Estimated by a model fitted to DFT

hexagonal Ti(10-11) on cubic HfB12(110) / ML-estimated r²SCAN+rVV10 / work of separation W_sep 6.1 J/m2
fcc Pd(100) on δ-NbN(100) / ML-estimated r²SCAN+rVV10 / work of separation W_sep 3.1 J/m2
bcc W(110) on cubic LaZn(110) / ML-estimated r²SCAN+rVV10 / work of separation W_sep 3.3 J/m2
cubic PbS(100) on monoclinic NdSe2(100) / ML-estimated r²SCAN+rVV10 / work of separation W_sep 0.8 J/m2
Pm-3m NdCd(100) on I4/mmm TiAl3(001) / ML-estimated r²SCAN+rVV10 / work of separation W_sep 3.1 J/m2
hexagonal MoC(10-10) on layered LiNbO2(0001) / ML-estimated r²SCAN+rVV10 (remark: this method failed a lab check: work of separation) / work of separation W_sep 1.3 J/m2
Cmcm YGe(001) on P63/mmc Zr2InN(0001) / ML-estimated r²SCAN+rVV10 / work of separation W_sep 2.7 J/m2
R-3m RbTbSe2(0001) on P-3m1 HfS2(0001) / ML-estimated r²SCAN+rVV10 / work of separation W_sep 0.3 J/m2
orthorhombic CaMnO3(010) on orthorhombic SrGd2O4(001) / ML-estimated r²SCAN+rVV10 / work of separation W_sep 1.6 J/m2
orthorhombic PtSi(100) on tetragonal Ti2N(210) / ML-estimated r²SCAN+rVV10 / work of separation W_sep 3.8 J/m2
Ca(111)/K-ended KMgF3(001) (cubic perovskite type) interface / ML-estimated r²SCAN+rVV10 (remark: this method failed a lab check: a work of adhesion's change between two substrates) / work of separation W_sep 0.2 J/m2
monoclinic TaSb2(10-1) on cubic TiIr3(111) / ML-estimated r²SCAN+rVV10 / work of separation W_sep 2.5 J/m2
orthorhombic Sr2PdO3(001) on cubic InP(111)B / ML-estimated r²SCAN+rVV10 / work of separation W_sep 0.8 J/m2
rhombohedral Ni3S2(10-11) on tetragonal HfSiS(001) / ML-estimated r²SCAN+rVV10 / work of separation W_sep 0.6 J/m2
Fm-3m NbC(100) on I4/mmm Mn2Au(103) / ML-estimated r²SCAN+rVV10 / work of separation W_sep 2.5 J/m2
Fm-3m LaMg3(110) on I4/mmm Sr2ZnN2(001) / ML-estimated r²SCAN+rVV10 (remark: this method failed a lab check: work of separation) / work of separation W_sep 1 J/m2